Estimated by a model fitted to DFT

1. bulk 2H-MoS2, first-neighbour pair formed by interstitial Cr and one Fe atom in an interstitial position: ML-HSE06 fixed-charge binding energy (q = +2) 0.11 eV
2. monoclinic HfO2 [P21/c], 1NN complex of interstitial Mn with Lu substituting for Hf: ML-HSE06 binding energy for Lu_Hf(-1) + Mn_i(+1) → Lu_Hf–Mn_i(0) 0.44 eV
3. zinc-blende GaSb, nearest-neighbour pair of substitutional Ti on the Ga site and one Zn atom in place of a host Ga atom: ML-predicted HSE06 stabilization energy of the pair in Ti_Ga(+1) + Zn_Ga(-1) → Ti_Ga–Zn_Ga(0) 0.24 eV
4. θ-Al2O3, interstitial H atom immediately neighbouring the C_i defect: ML-predicted HSE06 complex binding energy for total charge 0 2.09 eV
5. diamond cubic Si [Fd-3m], nearest-neighbour pair of a single Se atom replacing Si and a single Li interstitial: ML-estimated HSE06 binding energy (Fermi level at the conduction band's bottom) 0.54 eV
6. HfZrO4 [Pc], nitrogen at an oxygen site beside substitutional germanium on the hafnium sublattice, an ordered alloy: surrogate HSE06 charge-neutral pair binding energy 0.65 eV
7. rutile TiO2 [P42/mnm], indium substituting for titanium paired with an In_Ti substitution: ML-predicted HSE06 stabilization energy of the pair in In_Ti(0) + In_Ti(0) → In_Ti–In_Ti(0) 0.52 eV
8. zinc-blende CdTe, C_Te-Cl_Te pair: surrogate HSE06 binding energy (positive if they attract) (C_Te(-2) + Cl_Te(+1) → C_Te–Cl_Te(-1)) 0.59 eV
9. monoclinic ZrO2, substitutional B on the Zr site immediately neighbouring the Fe interstitial: surrogate HSE06 binding energy associated with B_Zr(0) + Fe_i(+3) → B_Zr–Fe_i(+3) 1.68 eV
10. wurtzite GaN, K_Ga-P_Ga complex: estimated HSE06 neutral binding energy 5.91 eV
11. HfSiO4 [I41/amd], Cu on Hf's site next to La on Hf's site: ML-predicted HSE06 complex binding energy with E_F at mid-gap -0.44 eV
12. 4H-SiC [P63mc], nearest-neighbour configuration of a single O interstitial and a single Sc atom replacing Si: ML-estimated HSE06 binding energy for all-neutral constituents 1.33 eV